Rough figures, taken from calculations and perturbed at random

[approximate r2SCAN] SnO (space group #129), diffusion of interstitial cobalt, tetragonal, 1+ charge state, unpaired electrons: 2: E_mig within the (0 0 1) plane = 0.39 eV
[approximate HSE06] AlN (space group P63mc), Mo migration by the interstitial mechanism, wurtzite, charge +2, unpaired electrons: 2: E_mig within the (0 0 1) plane = 2.46 eV
[approximate r2SCAN] AlAs, diffusion of interstitial germanium, neutral charge state: 3D migration barrier = 0.47 eV
[approximate r2SCAN] ZrO2 (space group #14), diffusion of oxygen-site sulfur via oxygen vacancies, monoclinic, 2+ charge state: E_mig within the (1 0 0) plane = 2.55 eV
[approximate r2SCAN] CdTe (space group F-43m), N migration by the interstitial mechanism, zinc-blende, charge 0, unpaired electrons: 1 (remark: The search reached its limit of time before it had tried every likely hop, so a lower path is likelier than usual): 3D migration barrier = 0.53 eV
[approximate HSE06] TiO2 (space group #141), diffusion of interstitial fluorine, anatase, 1+ charge state (remark: At the highest saddle the closed shell isn't the lowest electronic state): E_mig within the (0 0 1) plane = 3.43 eV
[approximate r2SCAN] SiC (space group #186), diffusion of interstitial chromium, 4H, 1+ charge state, unpaired electrons: 1 (remark: If the spin changes on the way, to 3 unpaired electrons, the barrier in r2SCAN could be as low as 3.01 eV; If the spin changes on the way, to 3 unpaired electrons, the barrier in HSE06 could be as low as 3.01 eV; If the spin changes on the way, to 5 unpaired electrons, the barrier in r2SCAN in the smaller cell could be as low as 3.12 eV): E_mig within the (0 0 1) plane = 3.2 eV
[approximate HSE06] SrTiO3 (space group #140), diffusion of interstitial indium, tetragonal, 3+ charge state: 3D migration barrier = 1.05 eV